Neural-network predictions for possibly hypothetical materials:

| crystal | symmetry | theory | remark | top optical phonon [cm-1] |
|---|---|---|---|---|
| SnGeSe3 | P2_1/c, #14 | ML-r²SCAN+rVV10 | without LO-TO splitting | 299 |
| K2HfZrTl2F12 | P2_1/c, #14 | ML-DFT (r2SCAN) | without LO-TO splitting | 599 |
| Ni18MnO20 | I4/mmm, #139 | ML-r²SCAN+U | without LO-TO splitting | 598 |
| Sr2LaTaO6 | P2_1/c, #14 | ML-DFT (r2SCAN) | without LO-TO splitting | 768 |
| TiSn | P4/mmm, #123 | ML-DFT (r2SCAN) | without LO-TO splitting | 230 |
| AlHfO2(BO3) | C2/c, #15 | ML-DFT (r2SCAN) | without LO-TO splitting | 1233 |
| PbF2 | P4_2/mnm, #136 | ML-DFT (r2SCAN) | without LO-TO splitting | 350 |
| Sr3Hf2O7 | I4/mmm | ML-r²SCANh | without LO-TO splitting | 750 |
| AgFe(PO4)2 | P-1, #2 | ML-r²SCAN+U | without LO-TO splitting | 1104 |
| Cu2NbSe2S | Cmc2_1, #36 | ML-DFT (r2SCAN) | without LO-TO splitting | 393 |
| LiSH | P4/nmm, #129 | ML-DFT (r2SCAN) | without LO-TO splitting | 2624 |
| CsRbCd2Sb2 | P-3m1 | ML-r²SCAN+rVV10 | without LO-TO splitting | 164 |